Machine-learning estimates, not calculations

At the ML-predicted HSE06 level, Mg on Si's site next to Te on O's site in low quartz (SiO2) shows a complex binding energy with E_F at mid-gap of 2.39 eV.
At the ML-estimated HSE06 level, interstitial lithium paired with interstitial vanadium in c-Si shows a complex binding energy ((Li_i-vanadium_i)[+] from Li_i[+] + vanadium_i[0], energy cost of separating the pair) of 0.4 eV.
According to ML-HSE06, the Si-on-Ga substitution in the first coordination shell of interstitial Co in wurtzite GaN has an energy released by the reaction Si_Ga(+1) + Co_i(+1) → Si_Ga–Co_i(+2) of -0.51 eV.
According to ML-HSE06, the nearest-neighbour configuration of F at a site normally held by As and Te substituting for As in zinc-blende GaAs has a binding energy (attraction positive) for F_As(-2) + Te_As(+1) → F_As–Te_As(-1) of 1.11 eV.
According to ML-estimated HSE06, a nearest-neighbor pair of a zinc atom occupying a silicon site and carbon substituting for silicon in 4H-SiC has a defect-pair binding energy for C_Si(0) + Zn_Si(0) → C_Si–Zn_Si(0) of 0.36 eV.
According to estimated HSE06, one Fe atom in place of a host Al atom paired with the H interstitial at nearest-neighbour distance in α-Al2O3 has a binding energy (positive if they attract) (Fe_Al(+1) + H_i(+1) → Fe_Al–H_i(+2)) of -0.21 eV.
According to ML-predicted HSE06, C on Hf's site next to interstitial Ni in hafnon, HfSiO4 has an energy gain upon C_Hf(-2) + Ni_i(0) → C_Hf–Ni_i(-2) of 2.79 eV.
According to estimated HSE06, a nearest-neighbor pair of interstitial O and substitutional Be on the Hf sublattice in monoclinic HfO2 has a binding energy of the +1 complex of 2.04 eV.
At the ML-predicted HSE06 level, a single C interstitial immediately neighbouring a vacancy on the Y sublattice in bixbyite Y2O3 shows an energy gain upon v_Y(-3) + C_i(+2) → v_Y–C_i(-1) of 4.44 eV.
According to ML-HSE06, Ta on Sr's site next to Zr on Sr's site in antiferrodistortive SrTiO3 has a binding energy (positive if they attract) (between neutral defects) of 0.08 eV.
According to estimated HSE06, interstitial O beside a Li atom occupying a Ga site in CuAu-type InGaAs2 (an ordered alloy) has a binding energy (positive if they attract) (between neutral defects) of 0.8 eV.
At the estimated HSE06 level, a Ba_In substitution paired with a V_P vacancy in zinc-blende InP shows an equilibrium binding energy at the conduction band's bottom of 0.76 eV.
At the ML-HSE06 level, a complex of Sn in place of one Zn atom and interstitial Cu in wurtzite ZnO (space group P63mc) shows a binding energy evaluated at mid-gap of -0.95 eV.
At the ML-predicted HSE06 level, S on Ge's site next to interstitial Be in SiGe, ordered as zinc blende (the real alloy is random) shows a binding energy (positive if they attract) (S_Ge(+1) + Be_i(0) → S_Ge–Be_i(+1)) of 0.74 eV.
At the surrogate HSE06 level, the nearest-neighbour configuration of the Mg_Zr substitutional defect and the Ca-on-Hf substitution in Hf0.5Zr0.5O2 in hafnia's polar orthorhombic form, with Hf and Zr in alternate (001) planes shows a complex binding energy, Ca_Hf(-2) + Mg_Zr(-2) → Ca_Hf–Mg_Zr(-4) of -0.54 eV.
According to estimated HSE06, a H interstitial adjacent to a substitutional vanadium dopant in cubic diamond (carbon) has a binding energy (positive if they attract) (vanadium_C(+1) + H_i(0) → vanadium_C–H_i(+1)) of 0.93 eV.
According to ML-estimated HSE06, the Zr_Si substitutional defect paired with an extra H atom between lattice sites at nearest-neighbour distance in β-Si3N4 has a binding energy (positive if they attract) (Fermi level at mid-gap) of 0.31 eV.
According to estimated HSE06, the nearest-neighbour pair of Ga on the Zr sublattice and a single Lu atom replacing Zr in monoclinic ZrO2 has a binding energy (positive if they attract) (Ga_Zr(-1) + Lu_Zr(-1) → Ga_Zr–Lu_Zr(-2)) of -0.02 eV.
At the surrogate HSE06 level, interstitial carbon beside a copper vacancy in cuprite Cu2O shows a binding energy of the -1 complex of 1.67 eV.
According to estimated HSE06, a complex of an As_In substitution and Ga at a Zn site in InGaZnO4 (space group P2/m) (an ordered alloy) has a stabilization energy of the pair in As_In(+2) + Ga_Zn(+1) → As_In–Ga_Zn(+3) of -0.55 eV.
At the estimated HSE06 level, Al on Si's site next to Ta on Si's site in zircon (ZrSiO4) shows a pair binding energy for a Fermi level at mid-gap of 0.36 eV.
According to ML-HSE06, a complex of hafnium at a gallium site and a P_Ga substitution in β-Ga2O3 has a binding energy (positive if they attract) (Hf_Ga(+1) + P_Ga(0) → Hf_Ga–P_Ga(+1)) of 0.36 eV.
According to ML-estimated HSE06, the Li_Al-Mn_Al complex in wurtzite AlN has a binding energy of the pair in charge state +2 of 0.47 eV.
According to ML-HSE06, a single P atom replacing O and substitutional Ga on the In site on neighbouring sites in bixbyite In2O3 has a binding energy (positive if they attract) (Ga_In(0) + P_O(+3) → Ga_In–P_O(+3)) of 1.28 eV.
According to ML-HSE06, Li substituting for Mo as a nearest neighbour of I occupying one S site in bulk 2H-MoS2 has a stabilization energy of the pair in I_S(+1) + Li_Mo(-2) → I_S–Li_Mo(-1) of 1.55 eV.
According to ML-estimated HSE06, the As_Ge-Cl_i pair in germanium has a binding energy, neutral complex from neutral partners of 0.62 eV.
At the ML-HSE06 level, a Si_Ge substitution beside a Cu atom occupying a Ge site in rutile GeO2 (space group P42/mnm) shows a binding energy with the Fermi level at the valence band's top of 0.26 eV.